Machine-learning estimates for known or invented materials

Mn2AlAu (I-4m2)
functional: ML-r2SCAN meta-GGA
formation enthalpy: -0.28 eV/atom

calcium selenide (CaSe) (P6_3/mmc), (11-24) slab
functional: ML-r2SCAN meta-GGA
surface energy σ: 0.70 J/m^2